Values estimated by a neural network for known or invented materials (not calculations).

ML-r2SCAN run on ordered Zr0.25Hf0.75C (R-3m), Va_C (q = 0) defect, carbon-rich environment finished: E_f = 1.1 eV
ML-r2SCAN run on DyAuIn2 (Cmcm), neutral In vacancy, In-rich finished: E_f = 0.9 eV
ML-r2SCAN run on In3Ag8 (Im-3m), Va_In (q = 0) defect, indium-rich environment finished: E_f = 0.8 eV
ML-r2SCAN run on Ni2Pt (P1), Va_Ni (q = 0) defect, nickel-rich environment finished: E_f = 1.1 eV
ML-r2SCAN run on AuPt7 (Fm-3m), neutral Au vacancy, Au-rich finished: E_f = 0.6 eV
ML-r2SCAN run on Sc3ZrPb3 (I-43m), Va_Pb (q = 0) defect, lead-rich environment finished: E_f = 2.5 eV
ML-r2SCAN run on YNi2Ga (Pnma), Va_Y (q = 0) defect, yttrium-rich environment finished: E_f = 3.6 eV
ML-r2SCAN run on RhCu4Ag8 (I4/mmm), Va_Cu (q = 0) defect, copper-rich environment finished: E_f = 0.8 eV
ML-r2SCAN run on Y3CuGeSe7 (P63), Va_Ge (q = 0) defect, germanium-rich environment finished: E_f = 3.3 eV
ML-r2SCAN run on Cd(C4H3O2N2)Cl·H2O (P21/c), neutral Cl vacancy, Cl-rich finished: E_f = 3.7 eV
ML-r2SCAN run on Sr3As2N2 (P21/m), neutral N vacancy, N-rich finished: E_f = 1.4 eV
ML-r2SCAN run on Sr3Zn4Al4 (Immm), neutral Sr vacancy, Sr-rich finished: E_f = 2.8 eV
ML-r2SCAN run on InCu3Se2 (C2/m), Va_Cu (q = 0) defect, copper-rich environment finished: E_f = -0.3 eV
ML-r2SCAN+rVV10 run on PdSiS3 (Cmmm), Va_S (q = 0) defect, sulfur-rich environment finished: E_f = 2.4 eV
ML-r2SCAN run on NiPd (P4/mmm), neutral Pd vacancy, Pd-rich finished: E_f = 1.5 eV
ML-r2SCAN run on WTeO6 (R-3), neutral O vacancy, O-rich finished: E_f = 2.0 eV